Estimates, from a fitted model

compound | ML-estimated band gap [eV]
LaMg₂H₇Zn is 2.69
silver sodium fluoride (Ag₀.₉₂Na₀.₀₈F) is 3.01
GeTe₂.₉₁Ag₂S₀.₀₉ is 0.29
N₁₂O is 5.05
CdS₀.₉₈O₀.₀₂ is 2.38
SiTe₀.₈₉S₁.₁₁ is 2.37
LiZnLaO3 is 4.33
K₅Sb₃O₂ is 1.25
ZnSe₀.₉₄O₀.₀₆ is 2.46
ZnSi₀.₃Ge₀.₇P₂ is 1.95
strontium zinc oxide (Sr₅ZnO₆) is 4.61
Fe₇As₁₁O₃₈ is 2.55
Cs3Sb1.1Bi0.9Br9 is 2.39
Ga₂Ge₀.₉P₀.₁Se is 1.33
Tl₀.₅Ga₀.₅SeBr₇ is 2.29
BaSeF is 2.10
Y0.06La1.94Ge2Se7 is 1.58
Ba₂Co₀.₉₂Cr₀.₀₈Ag₁.₈₆Se₂O₂ is 1.41
Li2FePdBr6 is 1.80
(NH₄)₂RuCl₆ is 2.20
Y₄CsSbS₉ is 2.14
RbZn₀.₂Cd₀.₈B₃O₆ is 4.09
sodium indium sulfide (NaInS₆) (P2₁/c, no. 14) is 2.31
barium tin carbide (Ba₈Sn₄C₁₅) is 2.56